Estimates, from a fitted model

Columns: ML-estimated Debye temperature Θ_D [kelvin]; ML-estimated temperature of fusion [kelvins]
DyCuSi3 (dysprosium copper silicide): 427 1360
Y-In-Cu compound YIn4Cu: 235 978
K3Cu16Ge2C3: 259 1047
TiSCl: 263 1199
Co3ZnSe (cobalt zinc selenide) (Pm-3m, No. 221): 322 1238
SrFe2Ge2 (strontium iron germanide): 307 1382
LiHRh: 427 1121
W0.34Mo0.66B2: 664 2432
La-Mg-Pd compound LaMgPd4: 268 1561
Li6Nd6Zr6In2O27: 462 1920
YbSi2 (ytterbium silicide): 355 1574
LaAg0.34Li0.06Te2 (lanthanum silver lithium telluride): 196 1509
Im-3 Eu0.92Sr0.08Os4In12: 227 1323
Zn2PH7PbO9 (P2_1/c, No. 14): 336 757
Ho3Ge2Pd: 276 1807
B7Ti3: 1211 3405
Ti-Mo compound Ti3Mo4: 388 1997
Eu-Al-Pt compound EuAl3Pt: 282 1572
AuS (gold sulfide): 143 858
CoTeNb (P6_3/mmc, No. 194): 249 1502
Au-Fe compound Au0.95Fe0.05: 161 1194
Ge0.16Sn0.84S: 222 946
I4/mcm Mo5P1.91B1.09: 497 2206
Mn3Ir0.75Co0.25Si: 447 1582